Machine-learning estimates for materials that may not exist.

Within ML-r2SCAN and PBEsol+U, NiBi₂AsW₄S₁₁ (space group #143) is found to have a clamped-ion dielectric permittivity ε(∞) of 14.2.

Within ML-r2SCAN, Ta₂AlGa₇Se₂₀S₃ (space group #8) is found to have a clamped-ion dielectric permittivity ε(∞) of 7.14.

Within ML-r2SCAN+U, Zn₄FeAlO₇ (zinc iron aluminum oxide) (space group #194) is found to have an E_f of -1.98 eV/atom.

Within ML-RPBE, the (101) surface plane of intermetallic Y₄Pd (space group #141) is found to have a CO adsorption energy (RPBE) of -2.99 eV.

Ca₈Mo₁₅O₂₈(AsO₄) (space group #5) was studied in ML-r2SCAN+U, where its average electron effective mass equals 6.7 m0.

LaNbGe3 (space group P63/mmc) was studied in ML-r2SCAN+rVV10, where its compression modulus equals 111 GPa.

Within ML-r2SCAN, the (010) surface plane of K₄MgP₁₄ (potassium magnesium phosphide) (space group #13) is found to have an E_vac − E_VBM of 4.16 eV.

NaMnO₂ (sodium manganese oxide) (space group #12) was studied in ML-HSE06, where its predicted VBM–CBM gap equals 3.49 eV.

Within ML-r2SCAN+rVV10 with HSE06 band edges, a vacancy on the Hg sublattice (V_Hg) in HgBe₃Te₄ (mercury beryllium telluride) (space group #121) (defect formation energy minimized over growth conditions) (remark: further charges may be stable) is found to have a defect formation energy E^f for a mid-gap Fermi level of 0.19 eV.

Within ML-r2SCAN+rVV10 with HSE06 band edges, Fm-3m NaBr(100) on I4/mmm Ba2ZnN2(001) is found to have a VBO (NaBr − Ba₂ZnN₂) of -3.04 eV.

non-crystalline 55.1SrO–19.8Ta₂O₅–25.1SiO₂ (mol%) was studied in an ML model of a learned potential, where its ρ equals 5.27 g/cc.

Rb₂Sc₇Sn₂Bi₇O₃₁ (space group #13) was studied in ML-HSE06, where its predicted VBM–CBM gap equals 1.41 eV.